These calculated values have been blurred a little, so none is exact

The (Mg(Hf)–Ta(Hf)) defect complex in o-hafnium dioxide [Pca2₁, #29] was studied in approximate HSE06 (remark: some electrons of Mg_Hf–Ta_Hf(-5) may be the host's own; Mg_Hf–Ta_Hf(-5) may not be converged; some electrons of Mg_Hf–Ta_Hf(-6) may be the host's own; Mg_Hf–Ta_Hf(-6) may not be converged), where its transition level above valence band (-5/-6) equals 6.14 eV.